Estimates, from a fitted model

Columns: ML-estimated bandgap [electronvolts]; ML-estimated formation enthalpy [eV/at.]; ML-estimated shear modulus [GPa]; ML-estimated Debye temperature [K]; ML-estimated bulk modulus K [GPa]
MnSb0.02Bi11.98O20: 2.50 -1.31 30.4 240 62
Ga1.95Cu0.06S2.94: 2.71 -1.00 25.2 310 49.1
Br6Cs3Sm (space group Fm-3m, cubic): 5.05 -2.16 5.9 110 12.7
CsSc2H7Ru: 2.07 -0.49 24.4 310 40.2
Sr1.8Ta2Pb0.2O7: 3.90 -3.22 76 400 133
Y1.8HfAs0.2S5: 1.79 -2.03 39.9 320 81
MnO7Ru2Sr2: 0.53 -2.09 56 390 148
Cl3Ho3O6Te: 3.75 -2.85 39.3 310 92